# Values estimated by a neural network for known or invented materials (not calculations)

ML-r2SCAN+U run on holmium samarium gallium oxide Ho₂SmGaO₆ (space group P2₁/c, No. 14) (remark: 4f levels left out) finished: estimated Eg^dir = 5.1 eV
ML-r2SCAN shifted to the HSE06 gap + spin-orbit coupling run on sodium lanthanum bismuth sulfide Na₂LaBiS₄ (space group P2/m, No. 10) finished: long-wavelength Δn = 0.23
ML-r²SCAN run on magnesium osmium germanide MgOs₂Ge₂ (space group I4/mmm, No. 139), neutral Mg-site vacancy, Mg-rich finished: formation energy of the unrelaxed defect = 2.5 eV
ML-r²SCAN run on BaLa3Ni8 (space group R3m) finished: reflectance (λ = 550 nm) = 54 %